{"formula": "BaCaFeN2", "sg": "C2/m", "xc": "ML-r²SCAN", "first moment of the normalized phonon density of states [cm-1]": 271}
{"formula": "SrGe2P2", "sg": "R-3m", "xc": "ML-r²SCAN+rVV10", "first moment of the normalized phonon density of states [cm-1]": 179}